Surrogate-model predictions

We ran ML-r2SCAN+rVV10 on P6/mmm NbB2(10-11) on P6222 TaGe2(10-11) and found that its work of separation is 2.25 J/m².

We ran ML-r2SCAN+rVV10 on a film of cubic ZrN(100) on tetragonal TaMoN(001) and found that its work of separation is 1.57 J/m².

When a film of hexagonal AlN(11-20) on wolframite-type InNbO4(010) is calculated with ML-r2SCAN+rVV10, the work of separation is 2.82 J/m².

We ran ML-r2SCAN+rVV10 on a film of orthorhombic Ba2ZnAs2(010) on hexagonal BN(0001) and found that its work of separation is 0.35 J/m².